# Approximate values from a learned model for possibly hypothetical materials (not first-principles results)

a-ZrO2/AuCa interface by ML-r²SCAN (remark: a learned potential made the glass) → unrelaxed Wad 2.45 J/m²
Mg2Tl2Se5 bilayer by ML-r2SCAN+rVV10 (remark: this method failed a lab check) → ideal work of separation 0.284 J/m²
LaZn on CdS (0001) by ML-r²SCAN → interfacial energy -2.71 J/m²
MnFe5B3 in I4/mcm, (312)-oriented surface by ML-r2SCAN+rVV10 → electron work function 4.49 eV
ZrSnS3 in Pnma, Sn-on-Zr antisite defect by ML-r2SCAN+rVV10 with HSE06 band edges (remark: further charges may be stable) → (0/-1) acceptor level above the valence band 1.32 eV
orthorhombic In4Te3 (010)/tetragonal HfO2 (001) heterointerface, coincidence cell 2 by ML-r2SCAN+rVV10 with HSE06 band edges → barrier height for holes going from the film to the substrate 4.33 eV
Br in the Mo matrix (T = 650 K) by ML-r²SCAN → free energy of grain boundary segregation -1.74 eV
amorphous Zn16Se35Te49 by ML-r2SCAN+rVV10 (remark: a learned potential made the glass) → mass density 5.25 g cm⁻³